# A fitted model's guesses for known or invented materials

Compound & Space group & Method & Remark & Highest zone-center phonon frequency [cm⁻¹] \\
\hline
SrCeCdO₄ & No. 74 & ML-DFT (r2SCAN) & without LO-TO splitting & 569 \\
Rb₂Sb₄S₇ & No. 14 & ML-DFT (r2SCAN) & without LO-TO splitting & 360 \\
BeHgTe₂ & No. 122 & ML-r²SCAN+rVV10 & without LO-TO splitting & 455 \\
Fe₂SnAs₂SeS₆ & No. 4 & ML-DFT (r2SCAN) & without LO-TO splitting & 386 \\
TiCuIn & F-43m & ML-DFT (r2SCAN) & without LO-TO splitting & 226 \\
Si6Pd6Pt3Au & I-4m2 & ML-DFT (r2SCAN) & without LO-TO splitting & 411 \\
FeAlCl₆ & No. 148 & ML-r²SCAN+U & without LO-TO splitting & 387 \\
La₂WO₆ & No. 12 & ML-DFT (r2SCAN) & without LO-TO splitting & 861 \\
C4H10INO & P21 & ML-DFT (r2SCAN) & without LO-TO splitting & 3376 \\
Mg2MnCu12O9 & Pm-3m & ML-r²SCAN+U & without LO-TO splitting & 670 \\
RhSiON & No. 29 & ML-r²SCAN+U & without LO-TO splitting & 1037 \\
InCu(SeO₄)(OH) & No. 11 & ML-DFT (r2SCAN) & without LO-TO splitting & 3669 \\